A machine-learned model estimated all of the following values to approximate the stated functional; they are not calculations or measurements. Some random noise has been added.

For the full dissociation energy (cost of separating the cluster into a vacancy and individual dopants, all neutral) of a vacancy decorated with two As and one Sn on adjacent substitutional sites in diamond cubic silicon (Fd-3m), ML-HSE06 yields 4.50 eV.
We report the ML-HSE06 binding energy (positive if they attract) (between neutral defects) for interstitial Ta next to interstitial Ta in zinc-blende SiGe (F-43m, an ordered alloy) as 1.0 eV.
Result for silicon-site carbon paired with a vanadium interstitial in zinc-blende Si₀.₅Ge₀.₅ (F4̄3m, cubic, ordered arrangement of the alloy atoms), ML-HSE06 level, E_bind (neutral pair from neutral constituents, isolated defects minus complex): 0.3 eV.
For Ag_Si-Mo_Si in diamond cubic Si (No. 227), the binding energy (positive if they attract) (between neutral defects) at the ML-HSE06 level of theory is about 0.4 eV.
For the W-vacancy pair (W_Ge–V_Si) in zincblende SiGe (an ordered alloy), we find the ML-HSE06 binding energy (positive if they attract) (between neutral defects) to be 2.00 eV.
Within the ML-HSE06 approximation, the binding energy Eb (positive if bound) for neutral pair from neutral constituents for interstitial C next to interstitial Cr in diamond cubic Si (Fd-3m) takes the value 1.7 eV.
For reference, the ML-HSE06 total neutral-cluster binding energy for the vacancy-dopant cluster GaBe3V in Si is 5.8 eV.
Going by ML-HSE06, the pairing energy for neutral pair from neutral constituents (energy cost of separating the pair) for the Na–Au complex (Na_Ge–Au_Si) in zinc-blende Si₀.₅Ge₀.₅ (F4̄3m, modeled as an ordered alloy) should be 1.6 eV.
Entry for Ba on Si's site next to interstitial B in diamond cubic Si (Fd-3m): ML-HSE06 pairing energy for neutral pair from neutral constituents (positive = bound) = 3.1 eV.
The complex binding energy (energy released on pairing) for neutral defects for the Ni-Fe pair (Ni_i–Fe_Ge) in zinc-blende SiGe (F-43m, chemically ordered alloy), according to ML-HSE06, is 1.20 eV.
Going by ML-HSE06, the association energy for neutral defects (positive means attraction) for the Si-F pair (SiGe–FGe) in diamond-cubic germanium (Fd3̄m) should be 0.9 eV.
Based on ML-HSE06, the interstitial trapping energy (energy before capture minus energy after, neutral charge states throughout) for an extra gold atom between lattice sites added to a vacant site bordered by three B in substitutional positions in Si is estimated at 4.68 eV.
The incremental interstitial binding energy obtained with ML-HSE06 for one chromium atom in an interstitial position added to a complex of one vacancy and two Zn on adjoining lattice sites in silicon (Si) (remark: all defects neutral) is 2.36 eV.
Turning to a Sr atom occupying a Si lattice site paired with a S atom occupying a Ge lattice site in zincblende Si0.5Ge0.5 (an ordered alloy), the ML-HSE06 binding energy E_b for neutral pair from neutral constituents (> 0 is attractive) amounts to 2.8 eV.
